Neural-network predictions for materials that may not exist

AgAuGaMg (F-43m, #216) by ML-r²SCAN => unscreened plasma energy of free electrons 7.68 eV
AlIn<sub>5</sub>Ni<sub>6</sub> (Cmmm, #65) by ML-r²SCAN => unscreened plasma energy of free electrons 6.35 eV
Ca2TaAl6In2Ga3 (P3m1) by ML-r²SCAN => unscreened plasma energy of free electrons 3.84 eV
CaIn<sub>2</sub>MgZn (I-4m2, #119) by ML-r²SCAN => unscreened plasma energy of free electrons 5.47 eV
Ca2AgAs7 (P-4m2) by ML-r²SCAN => unscreened plasma energy of free electrons 3.54 eV
AuCa<sub>2</sub>Cu<sub>3</sub>Sn<sub>6</sub>Zr<sub>4</sub> (Cm, #8) by ML-r²SCAN => unscreened plasma energy of free electrons 2.14 eV
BiPd<sub>5</sub>Tl (P4/mmm, #123) by ML-r²SCAN => unscreened plasma energy of free electrons 3.80 eV
Ge<sub>4</sub>Ir<sub>4</sub>Sr<sub>3</sub> (I-43m, #217) by ML-r²SCAN => unscreened plasma energy of free electrons 2.13 eV
GaHf<sub>9</sub>Mg<sub>2</sub>Sn<sub>3</sub>Ta<sub>3</sub> (P-3m1, #164) by ML-r²SCAN => unscreened plasma energy of free electrons 2.55 eV
Al<sub>2</sub>CaZn<sub>8</sub> (C2/m, #12) by ML-r²SCAN => unscreened plasma energy of free electrons 5.63 eV
Eu<sub>4</sub>Te<sub>5</sub>Y (I4/m, #87) by ML-r²SCAN+rVV10 => unscreened plasma energy of free electrons 1.13 eV
Ca2AuAs3 (Fmmm) by ML-r²SCAN+rVV10 => unscreened plasma energy of free electrons 3.12 eV
Ca<sub>2</sub>MgScSe<sub>4</sub> (I-4m2, #119) by ML-r²SCAN => unscreened plasma energy of free electrons 2.57 eV
CaHf<sub>5</sub> (Fd-3m, #227) by ML-r²SCAN => unscreened plasma energy of free electrons 2.51 eV
CuNi2IrAs (I-4m2) by ML-r²SCAN => unscreened plasma energy of free electrons 4.39 eV
F<sub>2</sub>Pd<sub>3</sub>Si<sub>5</sub>Y<sub>2</sub> (C2/m, #12) by ML-r²SCAN => unscreened plasma energy of free electrons 3.34 eV